Estimates, from a fitted model

The ML-estimated band gap of Dy0.24Tb2.76Mg0.5SiS7 [P63] equals 2.64 eV.
The ML-estimated band gap of As0.02Lu0.98MnO3 [Pnma] equals 1.70 eV.
The ML-estimated band gap of ZnS0.86Se0.14 equals 3.36 eV.
The ML-estimated band gap of Ba5V2Ta2O15 equals 2.46 eV.
The ML-estimated band gap of SmAl0.15In0.85O3 equals 4.54 eV.
The ML-estimated band gap of Bi2MgS4 equals 1.06 eV.
The ML-estimated band gap of CdPPrS equals 1.96 eV.
The ML-estimated band gap of Ba1.01Ag0.94Ga0.06Sb [P63/mmc] equals 0.66 eV.